Machine-learning estimates, not calculations

ZrSiO4 [I41/amd], As on Zr's site next to C on O's site | ML-predicted HSE06 (remark: shallow levels aren't counted) | ε(-1/-3) measured down from the conduction band edge: 1.6 eV
wurtzite GaN [P63mc], Cr_i defect paired with interstitial Ga at nearest-neighbour distance | surrogate HSE06 (remark: shallow levels aren't counted) | +3/+2 level below the conduction band minimum: 1.39 eV
diamond cubic Si [Fd-3m], interstitial Co as a nearest neighbour of an interstitial Co atom | estimated HSE06 (remark: shallow levels aren't counted) | charge transition level (+2/+1) below the conduction band minimum: 0.5 eV
hafnon, HfSiO4, Mo_Hf-P_Si pair | ML-HSE06 (remark: shallow levels aren't counted) | energy of the 0/-2 transition below the conduction band bottom: 1.48 eV
Hf0.5Zr0.5O2 in hafnia's polar orthorhombic form, with Hf and Zr in alternate (001) planes, Lu_Hf substitutional defect directly beside substitutional Ba on the Zr site | ML-predicted HSE06 (remark: shallow levels aren't counted) | transition level below conduction band (+1/0): 4.9 eV
rutile SnO2 [P42/mnm], single Cu atom replacing Sn directly beside the Ag-on-Sn substitution | surrogate HSE06 (remark: shallow levels aren't counted) | E_C − ε(-1/-2): 1.42 eV
quartz-type GeO2, single Zn atom replacing Ge immediately neighbouring Fe substituting for Ge | ML-HSE06 (remark: shallow levels aren't counted) | distance of the -2/-3 level below the conduction band: 0.61 eV
monoclinic HfO2, extra, interstitial Cu atom next to an extra, interstitial Li atom | ML-HSE06 (remark: shallow levels aren't counted) | depth of the +3/+2 level below the CBM: 3.58 eV